ML estimates for possibly hypothetical materials.

According to ML-r2SCAN, a (10-10)-oriented surface of Ca-Mg-Al compound CaMg2Al3 in No. 191 has an E_vac − E_F of 3.4 eV.

According to ML-HSE06, a (11-20)-oriented surface of LiHoW2O8 (lithium holmium tungsten oxide) in No. 146 (from the bulk band edges) (remark: 4f levels left out) has an ionisation energy of 9.3 eV.

According to ML-HSE06, C13H9Cl3O in No. 9 has an estimated VBM–CBM gap of 4.0 eV.

At the ML-r2SCAN level, Ca3 Ge3 Ni2 Pt1 Si6 in No. 31 shows a shear modulus μ of 48 GPa.

At the ML-r2SCAN with HSE06 band edges level, copper on the sulfur site in Cu1 Na1 P1 S4 in No. 140 (remark: further charges may be stable) shows an ε(0/-1) − E_v of 1.6 eV.

According to ML-r2SCAN+rVV10, the (100) surface of C6O10N10F2 in P21/c has an ionisation energy of 7.9 eV.

At the ML-r2SCAN level, Au4 Ca2 Dy2 Ge8 Se17 in No. 2 shows a shear modulus μ of 19 GPa.

According to ML-r2SCAN+rVV10, As6 Ba3 Ca15 Sb4 Si6 in No. 64 has a heat of formation of -1.1 eV per atom.